Approximate values from a learned model for possibly hypothetical materials:

ML-r2SCAN with HSE06 band edges predicts that Pt5Ga3 on ZnSe(001) (remark: this method failed a lab check) has an E_c − E_F at the interface of 1.13 eV.

ML-r2SCAN with HSE06 band edges predicts that the AlN(10-10)/LaRu2 interface (remark: this method failed a lab check) has an E_c − E_F at the interface of 2.94 eV.